compound & functional & remark & φ_Bn [eV] \\
\hline
Pmmn RuB2(110) on R3m Sb2TeSe2(0001) & ML-r2SCAN+rVV10 with HSE06 band edges & this method failed a lab check & -0.1 \\
TaO₂(110) [P4₂/mnm]/C(100) [Fd-3m] interface & ML-r2SCAN+rVV10 with HSE06 band edges & this method failed a lab check & 4.3 \\
ZrRu(110) [Pm-3m]/AgAlTe₂(110) [I-42d] interface & ML-r2SCAN+rVV10 with HSE06 band edges & this method failed a lab check & 0.8 \\
TiN(100) [Fm-3m]/CdS(11-20) [P6₃mc] interface & ML-r2SCAN+rVV10 with HSE06 band edges & this method failed a lab check & 0.0 \\